Estimates, from a fitted model

Ir$_3$In$_7$ exhibits an ML-estimated bulk modulus of 112 GPa.
Au$_3$ZnMgRb$_3$F$_{16}$ exhibits an ML-estimated heat of formation of -2.02 eV/atom.
PbPd$_2$Pr exhibits an ML-estimated room-temperature resistivity of 51 μΩ cm.
Cr$_5$O$_3$ exhibits an ML-estimated room-temperature resistivity of 41.4 μΩ cm.
BiO exhibits an ML-estimated isotropic shear modulus of 30.0 GPa.
CuTi$_{0.85}$Sn$_{1.15}$S$_4$ [Fd$\bar{3}$m, #227] exhibits an ML-estimated band gap of 0.25 eV.
Cu1.6Li0.4GeS3 exhibits an ML-estimated ionisation energy of 5.61 electronvolts.
ZnRb$_6$Se$_4$ exhibits an ML-estimated volume per atom of 36.8 Å^3.